Machine-learning estimates, not calculations

monoclinic gallium sesquioxide, nickel-hydrogen pair (Ni(Ga)–H(i)) by ML-estimated HSE (remark: shallow levels aren't counted) -> (+/0) charge transition level below the CBM 3.28 eV
wurtzite aluminium nitride, oxygen-silicon pair (O(N)–Si(N)) by ML-HSE (remark: shallow levels aren't counted) -> (0/2-) charge transition level below the CBM 0.22 eV
elemental silicon-I, sulfur-cobalt pair (S(Si)–Co(i)) by ML-HSE (remark: shallow levels aren't counted) -> (+/0) charge transition level below the CBM 0.13 eV